Machine-learning estimates, not calculations

surrogate r2SCAN+rVV10 run on cubic tantalum carbide (100) deposited on rhombohedral yttrium oxyfluoride (0001) (remark: this method failed a lab check: work of separation) finished: ideal work of separation (W_sep) = 0.81 J/m2
surrogate r2SCAN+rVV10 run on tetragonal Mo₅Ge₃(100) deposited on tetragonal molybdenum dioxide (100) finished: ideal work of separation (W_sep) = 1.69 J/m2
surrogate r2SCAN+rVV10 run on potassium(110)/yttrium orthoaluminate (010) (orthorhombic perovskite structure) (remark: this method failed a lab check: a work of adhesion's change between two substrates) finished: separation work = 1.48 J/m2
surrogate r2SCAN+rVV10 run on Cmmm Ta5B6(010) on C2/m Nb2Se(001) finished: ideal work of separation (W_sep) = 2.26 J/m2
surrogate r2SCAN+rVV10 run on Pm-3m MgAu(100) on P63/mcm Zr5Al3C(10-10) finished: ideal work of separation (W_sep) = 2.95 J/m2
surrogate r2SCAN+rVV10 run on rhombohedral diyttrium carbide (0001) deposited on orthorhombic ditungsten carbide (101) finished: ideal work of separation (W_sep) = 3.34 J/m2
surrogate r2SCAN+rVV10 run on cubic indium arsenide (110) deposited on cubic ScPdSb(100) finished: ideal work of separation (W_sep) = 1.11 J/m2
surrogate r2SCAN+rVV10 run on Pnnm FeSe2(101) on Pnnm RuP2(101) finished: ideal work of separation (W_sep) = 1.93 J/m2
surrogate r2SCAN+rVV10 run on cubic magnesium selenide (100) deposited on tetragonal tantalum borate (110) finished: ideal work of separation (W_sep) = 0.48 J/m2
surrogate r2SCAN+rVV10 run on Pnma LaAsTe(100) on Fm-3m NaCl(110) finished: ideal work of separation (W_sep) = 0.45 J/m2
surrogate r2SCAN+rVV10 run on cubic iron(100) deposited on cubic ruthenium aluminide (110) finished: ideal work of separation (W_sep) = 3.92 J/m2
surrogate r2SCAN+rVV10 run on cubic Ni₃Ge(111) deposited on cubic aluminum antimonide (111)B (remark: this method failed a lab check: work of separation) finished: ideal work of separation (W_sep) = 2.12 J/m2